Machine-learning estimates, not calculations

When Pm-3m TmIn3(100) on P4/nmm PrOI(001) is calculated with surrogate r²SCAN+rVV10 (remark: this method failed a lab check: work of separation), the work of separation is 0.36 J/m². When NbSi2 (0001) covered by Au (100) is calculated with surrogate r²SCAN+rVV10, the work of separation is 2.86 J/m². We ran surrogate r²SCAN+rVV10 on P6222 TaGe2(0001) on R-3m Bi2Se3(0001) (remark: this method failed a lab check: work of separation) and found that its work of separation is 0.94 J/m². We ran surrogate r²SCAN+rVV10 on Fd-3m Ge(111) on R-3m KTbS2(0001) and found that its work of separation is 0.36 J/m².